Rough figures, taken from calculations and perturbed at random

beta-Ga2O3, nearest-neighbor pair of Hf on the Ga site and a Ca atom occupying a Ga site; approximate HSE06; equilibrium binding energy at the host's own trapped hole's level: -0.12 eV
zinc-blende GaP (F-43m), Mg occupying one Ga site next to N on the P sublattice; approximate HSE06; binding energy evaluated at mid-gap: 0.84 eV
monoclinic HfO2, silicon substituting for hafnium; approximate HSE06; thermodynamic +1/0 level above the valence band: 1.05 eV
monoclinic ZrO2, Ga occupying one Zr site and Ge at a site normally held by Zr on neighbouring sites; approximate HSE06; binding energy of the neutral pair: 0.94 eV
wurtzite ZnO (P63mc), one Zn atom in an interstitial position next to one Cu atom in place of a host Zn atom; approximate HSE06 (remark: Cu_Zn–Zn_i(+2) has rearranged away from the named sites); energy gain upon Cu_Zn(0) + Zn_i(+2) → Cu_Zn–Zn_i(+2): 0.27 eV
bixbyite In2O3, Cl atom at an interstitial site carrying total charge -1; approximate r2SCAN; energy barrier for diffusion (excluding formation) (in all three dimensions): 1.6 eV
wurtzite AlN, nearest-neighbor pair of substitutional O on the N sublattice and Hf at an Al site; approximate HSE06; -1/-2 level relative to the VBM: 5.11 eV
corundum (Al2O3), Ca on Al's site next to Zr on Al's site; approximate HSE06; 0/-1 thermodynamic level (from VBM): 6.34 eV
zinc-blende GaAs, complex of sulfur replacing an arsenic atom and silicon substituting for gallium; approximate HSE06; binding energy (positive if they attract) (S_As(+1) + Si_Ga(+1) → S_As–Si_Ga(+2)): -0.32 eV
4H-SiC, Ga at a Si site beside B on the C site; approximate HSE06; energy of the -1/-2 transition above the valence band top: 2.59 eV
MgO (Fm-3m), N atom occupying an O site; approximate HSE06; transition level above valence band (+1/0): 1.11 eV
orthorhombic Si2N2O, V_O-V_Si pair; approximate HSE06 (remark: v_O–v_Si(-4) may not be converged; v_Si(-4) may not be converged; v_Si can rearrange into a lower defect); binding energy for E_F pinned at the conduction band's bottom: 0.35 eV
Si3N4, O_N with a neighbouring V_N, q = +2, β-phase; approximate HSE06 (remark: At the highest saddle the closed shell isn't the lowest electronic state); activation energy for migration (along [0 0 1]): 5.14 eV
cubic BN, nearest-neighbor pair of a H atom at an interstitial site and a vacant N site; approximate HSE06 (remark: v_N–H_i can rearrange into a lower defect; v_N can rearrange into a lower defect); neutral-state association energy: 4.97 eV
HfZrO4 (Pc), nearest-neighbour configuration of Ta on the Hf sublattice and one Ga atom in place of a host Hf atom, an ordered alloy; approximate HSE06; reaction energy gain for Ga_Hf(-1) + Ta_Hf(+1) → Ga_Hf–Ta_Hf(0): 0.55 eV
cuprite (Cu2O), single N atom replacing O with the N_O substitutional defect as its nearest neighbour; approximate HSE06; binding energy (positive if they attract) (N_O(-1) + N_O(0) → N_O–N_O(-1)): 0.3 eV